ML estimates for materials that may not exist (not simulated directly)

La5MgIn6 (space group Immm, orthorhombic)
functional: ML-r2SCAN meta-GGA
atomization energy per atom: 3.6 eV/atom

Sr2Ag2Se3 (space group R-3m, rhombohedral)
functional: ML-r2SCAN meta-GGA
atomization energy per atom: 3.8 eV/atom